Calculated results with some random noise added

## 4H-SiC (space group P63mc), substitutional Sc on the Si site and a vacancy on the Si sublattice side by side
approximate HSE06 results
remark: Sc_Si–v_Si(-4) may not be converged; Sc_Si–v_Si can rearrange into a lower defect; v_Si can rearrange into a lower defect
fixed-charge binding energy (q = -4): -0.93 eV